Surrogate-model predictions for possibly hypothetical materials.

According to ML-PBEsol, the (010) surface of La2Cr3Si4 (P21/c) has an E_vac − EF of 3.38 eV.
At the ML-vdW-DF-cx level, a (1 0 1)-oriented ZnGa4N5 surface (I-4, #82) shows an E_vac − EF of 5.79 eV.